compound  space group  system  theory  percent of lattice heat conduction due to interband phonon tunneling
tetragonal NbVO5  P4/ncc  at 300 K  ML-r²SCAN+U  13.2
tetragonal Cs3K3Al4F18  I4mm  at 300 K  ML-r2SCAN  37.9
triclinic C9H15NO2  P1  at 300 K  ML-r2SCAN  20.1
AsSI  P21/c  at 300 K  ML-r²SCAN+rVV10  6.3